Output of a DFT surrogate for real and hypothetical materials (not calculations)

formula & symmetry & case & method & remark & result \\
\hline
Zn$_4$SbTe$_2$F & I-42m & - & ML-r2SCANh & - & energy of formation -0.69 eV per atom \\
aluminum(111)/gallium arsenate (0001) Schottky contact, coincidence cell 3 & - & - & ML-r2SCAN+rVV10 with HSE06 band edges & this method failed a lab check & electron barrier 0.32 eV \\
EuCoGe$_3$ & I4mm & Ge and Co on each other's sites, charge: 0 & ML-DFT-r2SCAN & - & energy to exchange two nearby atoms 1.82 eV \\
interface of Ba$_x$Ca$_{1-x}$TiO$_3$ (x = 0.5) with Ca$_x$Pb$_{1-x}$ZrO$_3$ (x = 0.5), coherently strained to (001)-oriented BaZrO$_3$ & - & - & an ML model of a dielectric-dependent hybrid + SOC & this method failed a lab check & electron barrier from the first layer into the second 1.81 eV \\
TlHoS$_2$ & R-3m & - & ML-DFT-r2SCAN & - & static permittivity 23.2 \\
Pb$_2$Zn$_{17}$ & P2/m & - & ML-DFT-r2SCAN & - & estimated band gap 0.00 eV \\
Al alloyed with Be (T = 550 K) & - & - & ML-DFT-r2SCAN & - & free energy of segregation to grain boundaries -0.38 eV \\
BaNi$_2$Si$_4$(012) slab & Fddd & - & ML-DFT-r2SCAN & - & surface energy 0.87 J/m² \\
Se$_{0.55}$In$_{0.41}$Te$_{0.04}$ glass & - & - & ML-r2SCAN with HSE06's shift & a learned potential made the glass; this method failed a lab check & estimated Tauc gap 1.16 eV \\
Cu$_2$SbSe$_3$ & Pm & - & ML-DFT-r2SCAN & - & shear modulus 18.0 GPa \\
Ni2B on Cd2SeTe(001) & - & - & ML-r2SCAN with HSE06 band edges & this method failed a lab check & electron barrier 0.13 eV \\
Bi$_{24}$ZrSb$_7$S$_{48}$ & P1 & - & ML-r2SCAN+rVV10 & - & shear modulus 13.0 GPa \\